Values estimated by a neural network for materials that may not exist (not first-principles results):

ML-DFT-r2SCAN predicts that GaRh3Mg4 (Imma) has a second-order elastic constant C66 of 63.8 GPa. ML-DFT-r2SCAN predicts that GaRh2Y2 (Cmce) has a second-order elastic constant C66 of 31.2 GPa. ML-DFT-r2SCAN gives Fe2WGeC (Cmcm) a second-order elastic constant C66 of 94.8 GPa. ML-DFT-r2SCAN gives La4Zr3O12 (P1) a second-order elastic constant C66 of 67.1 GPa. ML-DFT-r2SCAN predicts that NiRu2AgP (I4mm) has a second-order elastic constant C66 of 99.4 GPa. ML-r2SCAN+rVV10 and r2SCAN predicts that ReMo5YSe8 (P1) has a second-order elastic constant C66 of 32.4 GPa. ML-r2SCAN+U and HSE06 predicts that Sn4CaO10 (Pmm2) has a second-order elastic constant C66 of 55.5 GPa. ML-r2SCAN+rVV10 predicts that Bi4Fe2Ba3 (C2/m) has a second-order elastic constant C66 of 19.1 GPa. ML-DFT-r2SCAN gives WY (Pmmn) a second-order elastic constant C66 of 48.1 GPa. ML-DFT-r2SCAN predicts that In6Pt4Sr (I-42m) has a second-order elastic constant C66 of 34.7 GPa. ML-DFT-r2SCAN gives CuLi4TeO6 (P-1) a second-order elastic constant C66 of 68.7 GPa. ML-DFT-r2SCAN gives Co5Ca8C12 (C2/m) a second-order elastic constant C66 of 20.0 GPa. ML-r2SCAN+rVV10 gives TaGe5Te3W4O10 (P2/m) a second-order elastic constant C66 of 63.4 GPa. ML-r2SCAN+rVV10 and r2SCAN gives MoOI4 (I4) a second-order elastic constant C66 of 9.7 GPa. ML-DFT-r2SCAN gives Te2ZrCu (I4/mmm) a second-order elastic constant C66 of 48.7 GPa. ML-r2SCAN+rVV10 predicts that Ba2OSe (P4/nmm) has a second-order elastic constant C66 of 46.3 GPa. ML-DFT-r2SCAN gives Zn2CoCuSbRh5 (Cm) a second-order elastic constant C66 of 62.9 GPa. ML-DFT-r2SCAN gives Cu2LaBa2TlO7 (P4/mmm) a second-order elastic constant C66 of 70.6 GPa. ML-DFT-r2SCAN gives GaPaMo6 (I4/mmm) a second-order elastic constant C66 of 79.6 GPa. ML-DFT-r2SCAN predicts that Ir8AgAl12Mg7 (P1) has a second-order elastic constant C66 of 64.0 GPa. ML-DFT-r2SCAN predicts that Co3Pt3Mg2 (Pmmm) has a second-order elastic constant C66 of 95.9 GPa. ML-r2SCAN+U gives Li12Zr5O17 (I-42d) a second-order elastic constant C66 of 76.6 GPa. ML-DFT-r2SCAN gives LaAu4O2 (I4/mmm) a second-order elastic constant C66 of 46.7 GPa. ML-DFT-r2SCAN gives Ga8Nb3Ge21N41 (C222) a second-order elastic constant C66 of 100.1 GPa.